Machine-learning estimates for possibly hypothetical materials (not simulated directly)

We ran ML-r2SCAN+rVV10 on the (0 0 1) face of ordered GaBiSe2.75S0.25 (P21/c, no. 14) (from the bulk band edges) and found that its ionization energy is 5.87 eV.
We ran ML-r2SCAN+rVV10 on BaYAgGe2Se7S (P-1) and found that its estimated energy gap is 0.85 eV.
When Sn on C's site in C8H4O4Sn (C2) (in the growth that favours it most) is calculated with ML-r2SCAN with HSE06 band edges (remark: further charges may be stable), the formation energy with the Fermi level at midgap is 2.00 eV.
We ran ML-r2SCAN+rVV10 on non-crystalline Ti0.82Si0.13Ba0.05O1.95 (remark: a learned potential made the glass) and found that its gravimetric density is 3.80 g cm⁻³.
We ran an ML model of the study of adsorption in HSE06+D4 (starting from r2SCAN's structures) on the (30-1) surface of YGa3O6 (P21/m) and found that its HSE06-D4 E_ad of F is 1.33 eV.
When non-crystalline Al2O3-HfO2-BaO (35.4 mol% BaO and 22 mol% Al2O3, balance HfO2) is calculated with ML-r2SCAN with HSE06's shift (remark: a learned potential made the glass; this method failed a lab check), the estimated optical gap E_opt from Tauc extrapolation is 5.54 eV.
We ran ML-r2SCAN+U on Rb2Pu(PO4)2 (Pm, no. 6) and found that its bulk modulus B is 45.3 GPa.
We ran ML-HSE06 hybrid DFT on Hf2Sc4Te3Se12O6 (P21/c, no. 14) and found that its ε_inf is 8.5.
We ran ML-r2SCAN meta-GGA on Tl3Y on amorphous Al2O3 (remark: a learned potential made the glass) and found that its rigid work of separation is 1.10 J/m^2.
We ran ML-HSE06 hybrid DFT on NaFeBr3 (Pnma) and found that its estimated energy gap is 3.52 eV.
We ran ML-r2SCAN meta-GGA on ordered ScPtGa1.5Al0.5 (Cm, no. 8) and found that its E_form is -0.97 eV/atom.
When SrGaPt (Pmmm, no. 47) is calculated with ML-r2SCAN meta-GGA, the estimated energy gap is 0.00 eV.
We ran ML-r2SCAN with HSE06 band edges on Li_Zn in Cu2ZnGeS4 (I-4, no. 82) (remark: further charges may be stable) and found that its transition level ε(0/−1) measured from the VBM is 0.07 eV.
We ran ML-r2SCAN meta-GGA on the (10-11) surface of ThS (R-3m) and found that its work function φ is 3.13 eV.
When Ba2Li4Mg4Tl2Se11 (C2/m, no. 12) is calculated with ML-r2SCAN+rVV10, the effective hole mass is 1.03 mₑ.
When CaZrO3 (C2/m, no. 12) is calculated with ML-r2SCAN meta-GGA, the electron effective mass is 1.10 mₑ.